ML-RPBE predicts that Sc3GaS2(0 0 1) surface (Immm, #71) has a RPBE adsorption energy of N of -0.66 eV. ML-r2SCAN predicts that Zr6Pd5(1 0 1) surface (I4/mmm, #139) has an E_ads of CO (r2SCAN) of -3.20 eV. an ML model of the study of adsorption in HSE06+D4 (starting from r²SCAN's structures) predicts that the (1 0 3) facet of Nb2N (diniobium nitride) (I41/amd, #141) has a HSE06+D4 adsorption energy of oxygen of -2.72 eV. ML-RPBE predicts that Au3Ag(3 2 1) surface (Pm-3m, #221) has a DFT-RPBE OH adsorption energy of 0.99 eV.